Approximate values: calculated results with some random noise added.

Approximate DFT-HSE06 | sulfur at the arsenic position next to sulfur at the arsenic position (S_As–S_As) in CuAu-type In0.5Ga0.5As (ordered alloy) | Eb (S_As^{+1} + S_As^{+1} → (S_As-S_As)^{+2}, positive if bound) | about -0.4 eV
Note on interstitial carbon next to phosphorus at the carbon position (C_i–P_C) in 4H-SiC (P63mc, No. 186) (remark: P_C–C_i(+3) has rearranged away from the named sites): Eb (Fermi energy at the valence band edge, positive if bound) with approximate DFT-HSE06 is -0.84 eV.
For the Schottky barrier height for electrons for a Pt3Pb contact to 4H-SiC (0001) (remark: this method failed its lab check), the approximate r2SCAN with HSE06 band edges value is about 2.22 eV.
For the interfacial work of separation of cubic NiSi2 (110)/monoclinic Lu2WO6 (001) (remark: this method failed a lab check: work of separation), approximate r2SCAN+rVV10 yields 1.8 J/m².
Note on diffusion of silver-site tungsten via silver vacancies in fcc Ag (Fm-3m, No. 225) (remark: The lowest form has the vacancy as far from the guest as the definition allows, so they may repel, and be kept together only by the definition): maximum saddle-point energy of jumps in which the solute moves with approximate DFT-r2SCAN is 0.9 eV.
The E(impurity at interface) − E(impurity in bulk Ge) for bismuth substituted for germanium or silicon at the interface of Ge grown on Si(110) (2D concentration of 1.59×10¹⁴ atoms per cm²), according to approximate DFT-HSE06, is 0.01 eV.
Checked the approximate DFT-r2SCAN 3D migration barrier for migration of the ruthenium interstitial in zinc-blende BN (F-43m, No. 216, q=+2) and got 3.36 eV.
The approximate r2SCAN+rVV10 with HSE06 band edges functional places the valence-band offset (SrCN2 minus GaN) for R-3m SrCN2(01-12) on P63mc GaN(11-20) at about -0.47 eV.
Based on approximate DFT-r2SCAN, the activation barrier for 3D migration (upper bound) for migration of the zirconium interstitial in α-quartz SiO2 (P3221, No. 154, q=+2, unpaired electrons: 2) is estimated at 1.8 eV.
Note on Al on Ti's site next to F on O's site in anatase TiO2 (I41/amd): Eb (neutral defects, positive if bound) with approximate DFT-HSE06 is about 2.9 eV.
The table lists the approximate DFT-r2SCAN minimum segregation energy for Au with Hg in solid solution (650 K) as about -0.45 eV.
With exchange and correlation described by approximate DFT-r2SCAN, the partition energy E_part (in AlAs − in GaAs) for beryllium substituted for aluminum or gallium at the interface between AlAs and the GaAs(001) substrate (2D concentration of 1.56×10¹⁴ atoms per cm²) is 0.37 eV.
